Machine-learning estimates, not calculations

compound; space group; case; method; association energy ((Si_Hf–Fe_i)⁺⁴ from Si_Hf⁰ + Fe_i⁺⁴, energy cost of separating the pair) [eV]
monoclinic HfO2; P21/c; Si on Hf's site next to interstitial Fe; ML-predicted HSE06; 1.74